Estimated by a model fitted to DFT

Task: estimate the surrogate r2SCAN+rVV10 result for cubic Ir3Ge7 (110) on top of cubic Sr3SnO (100).
Answer: work per unit area to separate the interface into two free surfaces 1.68 J m-2

Task: estimate the surrogate r2SCAN+rVV10 result for R-3m Sr2NI(11-20) on F-43m GaP(110).
Answer: work per unit area to separate the interface into two free surfaces 0.63 J m-2